Estimated by a model fitted to DFT

3C-SiC, Ta_i migration, net charge +5 by ML-HSE06 -> migration barrier 3 eV
polar orthorhombic HfO2, N_i migration, triply positive by surrogate HSE06 -> migration barrier 0.95 eV
bulk 2H-WS2, Cr_i migration, net charge 0 by ML-predicted r2SCAN -> migration barrier 1.07 eV
rock-salt TiC, titanium-vacancy-assisted migration of titanium-site palladium by estimated r2SCAN -> migration barrier 4.74 eV